Estimated by a model fitted to DFT

ML-estimated HSE06 run on α-Al2O3, Cd_Al-Li_Al pair finished: binding energy (positive if they attract) (Cd_Al(0) + Li_Al(+1) → Cd_Al–Li_Al(+1)) = 0.63 eV